Estimated by a model fitted to DFT

R-3m As(0001) on R-3m Bi2Te2S(0001) by ML-predicted r2SCAN+rVV10 (remark: this method failed a lab check: work of separation) → W_sep 0.28 J m-2
I4/mcm Mo5Si3(100) on an I4/mcm Ta2Si(101) substrate by ML-predicted r2SCAN+rVV10 → W_sep 4.55 J m-2
I4/mmm Ca4As2O(101) on a R-3m Bi2Te3(0001) substrate by ML-predicted r2SCAN+rVV10 → W_sep 0.64 J m-2
Fm-3m Ni(110) on a R-3c IrF3(0001) substrate by ML-predicted r2SCAN+rVV10 (remark: this method failed a lab check: work of separation) → W_sep 2.79 J m-2
Cmcm TaB(010) on a P42/mnm RuO2(110) substrate by ML-predicted r2SCAN+rVV10 → W_sep 5.17 J m-2
Fm-3m Mg2Si(111) on Pnma SrIn2O4(100) by ML-predicted r2SCAN+rVV10 → W_sep 1.99 J m-2
Sr(111) bonded to NaCl(110) (rock salt structure) by ML-predicted r2SCAN+rVV10 (remark: this method failed a lab check: a work of adhesion's change between two substrates) → W_sep 0.45 J m-2
Cmcm LaRh(010) on I4/m Nb5Se4(110) by ML-predicted r2SCAN+rVV10 → W_sep 1.27 J m-2
Fm-3m Ni(110) on a P6/mmm ThNi2(0001) substrate by ML-predicted r2SCAN+rVV10 → W_sep 4.94 J m-2
Pm-3m ThTe(111) on Fm-3m Al(111) by ML-predicted r2SCAN+rVV10 → W_sep 2.07 J m-2
Im-3m Nb(110) on a Fm-3m Li2Se(111) substrate by ML-predicted r2SCAN+rVV10 (remark: this method failed a lab check: work of separation) → W_sep 0.71 J m-2
P-3m1 Sc2C(0001) on a Fm-3m Tl2PtCl6(111) substrate by ML-predicted r2SCAN+rVV10 (remark: this method failed a lab check: work of separation) → W_sep 3.51 J m-2
Ca(111) bonded to In2O3(0001) (corundum structure) by ML-predicted r2SCAN+rVV10 (remark: this method failed a lab check: a work of adhesion's change between two substrates) → W_sep 3.03 J m-2
Fm-3m Ir(100) on Ima2 Ca2Ga2O5(110) by ML-predicted r2SCAN+rVV10 (remark: this method failed a lab check: work of separation) → W_sep 1.45 J m-2
Fd-3m YRh2(110) on Cc Cu2SiS3(010) by ML-predicted r2SCAN+rVV10 (remark: this method failed a lab check: work of separation) → W_sep 2.18 J m-2
Fd-3m Si(100) on a P-4m2 AlInP2(001) [zincblende (100)] substrate by ML-predicted r2SCAN+rVV10 → W_sep 1.54 J m-2
P4/mmm TaRu(101) on a P21/m MoTe2(001) substrate by ML-predicted r2SCAN+rVV10 → W_sep 1.62 J m-2
P-31c Ti3O(0001) on a Cmcm HfSi2(010) substrate by ML-predicted r2SCAN+rVV10 → W_sep 5.16 J m-2
I-42m Zr3GeO8(101) on a Pbca ZnAs(010) substrate by ML-predicted r2SCAN+rVV10 → W_sep 1.18 J m-2
Pm-3m ScAl3(110) on a Fm-3m ScSb(100) substrate by ML-predicted r2SCAN+rVV10 → W_sep 1.56 J m-2
Pnma Ni2Si(001) on a Pm-3m HoHg(100) substrate by ML-predicted r2SCAN+rVV10 → W_sep 3.7 J m-2
P4/nmm InBi(001) on Pnma BaCl2(100) by ML-predicted r2SCAN+rVV10 (remark: this method failed a lab check: work of separation) → W_sep 0.31 J m-2
Pmmn RuB2(110) on an I-42d CuGaSe2(101) substrate by ML-predicted r2SCAN+rVV10 (remark: this method failed a lab check: work of separation) → W_sep 1.56 J m-2
La(111) bonded to LaAlO3(11−20) (rhombohedral perovskite structure) by ML-predicted r2SCAN+rVV10 (remark: this method failed a lab check: a work of adhesion's change between two substrates) → W_sep 1.67 J m-2